## cubic Mn$_2$Ag$_7$Zn$_3$ [Fd$\bar{3}$m, #227], Mn–Ag exchange defect, charge: 0
ML-r2SCAN results
energy to exchange two nearby atoms: 0.05 eV